## Ba<sub>2</sub>TiO<sub>4</sub> (barium titanium oxide) (space group P6<sub>2</sub>22), temperature: 300
ML-r2SCAN results
isotopically pure average lattice thermal conductivity at room temperature (r2SCAN, BTE): 1.89 W m-1 K-1

## YPSe<sub>3</sub> (space group P2<sub>1</sub>), temperature: 300
ML-r2SCAN results
isotopically pure average lattice thermal conductivity at room temperature (r2SCAN, BTE): 1.13 W m-1 K-1

## CsTlO<sub>2</sub> (cesium thallium oxide) (space group R-3m), at 300 K
ML-r2SCAN results
isotopically pure lattice thermal conductivity: 2.93 W m-1 K-1

## AgCO<sub>2</sub>N<sub>3</sub> (space group Pbcm), at 300 K
ML-r2SCAN+U results
isotopically pure lattice thermal conductivity: 1.05 W m-1 K-1

## Ag<sub>2</sub>ZnGeSe<sub>3</sub>S (space group Cm)
ML-r2SCAN results
isotopically pure average lattice thermal conductivity at room temperature (r2SCAN, BTE): 0.74 W m-1 K-1

## YbInO<sub>3</sub> (ytterbium indium oxide) (space group P-62m)
ML-r2SCAN results
isotopically pure average lattice thermal conductivity at room temperature (r2SCAN, BTE): 9.1 W m-1 K-1

## KHg<sub>2</sub>AlTe<sub>4</sub> (potassium mercury aluminum telluride) (space group I222)
ML-r2SCAN results
isotopically pure average lattice thermal conductivity at room temperature (r2SCAN, BTE): 0.38 W m-1 K-1

## Ge<sub>2</sub>Si<sub>5</sub>As (space group P-3m1)
ML-r2SCAN+rVV10 results
isotopically pure average lattice thermal conductivity at room temperature (r2SCAN, BTE): 37 W m-1 K-1

## Na4MgAlAs3 (space group P21/c)
ML-r2SCAN+rVV10 results
isotopically pure average lattice thermal conductivity at room temperature (r2SCAN, BTE): 1.15 W m-1 K-1

## SmMnFeSe<sub>2</sub>O<sub>9</sub> (space group P2<sub>1</sub>/c), at 300 K
ML-r2SCAN+U results
isotopically pure lattice thermal conductivity: 2.08 W m-1 K-1

## K2BaO2 (space group P-3m1), temperature: 300
ML-r2SCAN results
isotopically pure average lattice thermal conductivity at room temperature (r2SCAN, BTE): 2.15 W m-1 K-1

## NaMnF<sub>4</sub> (sodium manganese fluoride) (space group I4/mcm), at 300 K
ML-r2SCAN results
isotopically pure lattice thermal conductivity: 2.33 W m-1 K-1